Output of a DFT surrogate for possibly hypothetical materials (not simulated directly):

[ML-r2SCAN+rVV10] interface between Bi(0001) and B-terminated TiB2(0001) (aluminium diboride type) (remark: this method failed a lab check): ideal work of separation = 1.5 J/m2